Machine-learning estimates, not calculations

Q: What does ML-estimated HSE06 give for the Al–Co complex (Al_Hf–Co_i) in m-HfO2?
A: The association energy for Al_Hf (q = -1) + Co_i (q = +3) ⇌ (Al_Hf–Co_i) (q = +2) (positive = bound) is 1.85 eV.

Task: estimate the ML-HSE06 result for the vacancy–Na complex (V_Al–Na_i) in alpha-Al2O3.
Answer: association energy for V_Al (q = -1) + Na_i (q = +1) ⇌ (V_Al–Na_i) (q = 0) (positive = bound) 2.26 eV

Task: estimate the estimated HSE06 result for the Hf–C complex (Hf_Si–C_i) in 4H-SiC.
Answer: association energy for Hf_Si (q = 0) + C_i (q = -2) ⇌ (Hf_Si–C_i) (q = -2) (positive = bound) 1.05 eV

Q: What does estimated HSE06 give for Sn on Ga's site next to Zr on Ga's site in zinc-blende GaAs (space group F-43m)?
A: The association energy for p-type limit, E_F = E_v (positive = bound) is -0.27 eV.

Q: What does ML-estimated HSE06 give for the Te–Cr complex (Te_O–Cr_i) in bixbyite Sc2O3?
A: The association energy for Te_O (q = -1) + Cr_i (q = -1) ⇌ (Te_O–Cr_i) (q = -2) (positive = bound) is 0.79 eV.

Q: What does ML-predicted HSE06 give for the La–N complex (La_B–N_B) in h-BN (space group P63/mmc) (remark: shallow levels aren't counted)?
A: The acceptor ionization energy (-1/0) is 4.47 eV.

Task: estimate the ML-HSE06 result for the Ni–O complex (Ni_i–O_i) in diamond cubic Si.
Answer: association energy for E_F = E_v + E_g/2 (positive = bound) 0.36 eV

Q: What does estimated HSE06 give for C on W's site next to Te on S's site in 2H-WS2 (space group P63/mmc) (remark: shallow levels aren't counted)?
A: The acceptor ionization energy (-1/0) is 0.51 eV.